Surrogate-model predictions (not first-principles results):

[ML-r2SCAN] CoFeSc [Imma]: largest atom-resolved magnetic moment = 2.52 Bohr magnetons
[ML-r2SCAN] PdCu6CoFe4Ti [P4/mmm]: rms band velocity at the Fermi level = 3.70 ×10⁵ m/s
[ML-r2SCAN] RbH2PSe4 [Fdd2]: square of the largest thickness-shear coupling factor k = 2.1 %
[ML-r2SCAN+rVV10] SnSb2Se6 [C2/m]: total DOS at the Fermi energy = 0.301 per eV per atom